SiSnO$_{3}$ (P-1, #2) was studied in ML-HSE, where its predicted band gap equals 3.12 eV.
Ba$_{2}$ZnAgRuO$_{6}$ (P2$_{1}$/c, #14) was studied in ML-HSE, where its predicted band gap equals 2.20 eV.
Within ML-HSE, TlGaGe$_{2}$S$_{5}$ (Pna2$_{1}$, #33) is found to have a predicted band gap of 2.56 eV.
CuSiO$_{3}$ (C2/m, #12) was studied in ML-HSE, where its predicted band gap equals 4.03 eV.
Within ML-HSE, La$_{2}$SbSe (R-3m, #166) is found to have a predicted band gap of 0.00 eV.
Within ML-HSE, Sr2BiO3Br (P4/nmm) is found to have a predicted band gap of 2.22 eV.
K$_{3}$IF$_{8}$ (I4/mmm, #139) was studied in ML-HSE, where its predicted band gap equals 5.23 eV.
Within ML-HSE, VCuSe$_{4}$ (P-6m2, #187) is found to have a predicted band gap of 0.00 eV.
Within ML-DD-RSH-CAM with spin-orbit coupling, Mg$_{3}$HgSe$_{4}$ (P-43m, #215) is found to have a predicted band gap of 2.90 eV.
Within ML-QSGW, Rb$_{6}$SnGe$_{2}$Te$_{15}$ (Cmmm, #65) is found to have a predicted band gap of 1.58 eV.
Within ML-HSE, HBr29Cl3 (P-1) is found to have a predicted band gap of 1.35 eV.
Within ML-GW (G0W0 from r²SCAN), Ag$_{2}$TeSe$_{2}$S (Cc, #9) is found to have a predicted band gap of 1.27 eV.
Within ML-HSE, CeCaV$_{2}$O$_{8}$ (C2/m, #12) is found to have a predicted band gap of 3.60 eV.
Within ML-HSEsol, Sc$_{16}$PoTe$_{8}$Se$_{15}$ (Cmm2, #35) is found to have a predicted band gap of 1.21 eV.
Within ML-HSE, Be$_{8}$Po$_{4}$Se$_{3}$S (F-43m, #216) is found to have a predicted band gap of 2.18 eV.
NaSr$_{6}$SiSb$_{3}$ (P2/c, #13) was studied in ML-HSE, where its predicted band gap equals 0.97 eV.
YAlAs$_{2}$ (Pmm2, #25) was studied in ML-HSE, where its predicted band gap equals 0.00 eV.
Within ML-DD-r²SCANH with spin-orbit coupling, CsF (P63/mmc) is found to have a predicted band gap of 10.35 eV.
Within ML-HSE, Nb$_{6}$SiC$_{3}$ (P2$_{1}$/m, #11) is found to have a predicted band gap of 0.00 eV.
Within ML-HSE, Eu3Se2O (P-3m1) is found to have a predicted band gap of 0.67 eV.
Within ML-HSE, Ti2H2SI2Br (C2/c) is found to have a predicted band gap of 1.86 eV.
C$_{10}$H$_{7}$IN$_{4}$ (P-1, #2) was studied in ML-HSE, where its predicted band gap equals 3.37 eV.
Ca$_{12}$P$_{6}$N (R-3, #148) was studied in ML-HSE, where its predicted band gap equals 0.00 eV.
Within ML-HSE, Sc$_{5}$Te$_{8}$ (C2/m, #12) is found to have a predicted band gap of 0.00 eV.